Rough figures, taken from calculations and perturbed at random.

Turning to amorphous ZrO₂ covered by crystalline NbRu, interfacial oxygen 7 nm⁻² (remark: a learned potential made the glass), the approximate r2SCAN ideal work of separation with unrelaxed surfaces amounts to 3.6 J/m2.
The approximate HSE06 with spin–orbit coupling prediction for the band offset VBM(first layer) − VBM(second layer) of the InP–In₀.₆₈₇₅Al₀.₃₁₂₅As₀.₈₇₅P₀.₁₂₅ heterointerface, (001) orientation, at the in-plane lattice constant of InP is about -0.2 eV.
What does approximate HSE06 give for the binding energy of the complex for Fermi level at the valence band maximum (> 0 is attractive) of a complex of interstitial hydrogen and aluminum incorporated on the silicon sublattice in quartz (SiO₂) (P3₂21)? about 0.28 eV.
In this work, the metastable (+/2+) defect level above the top of the valence band for interstitial O in hexagonal La2O3 (P-3m1) (remark: the host may rearrange around O_i(+2)) at the approximate HSE06 level is about 1.0 eV.
The entry for In incorporated on Al or Ga sites at the AlAs/GaAs(001) heterojunction interface (1.56×10¹⁴ atoms/cm²) records the approximate r2SCAN band offset shift (AlAs − GaAs) as about 0.02 eV.
